Task: estimate the ML-r²SCAN+rVV10 and r²SCAN result for C2H3ZnN8O2 (space group P-1).
Answer: electron polaron binding energy 236 meV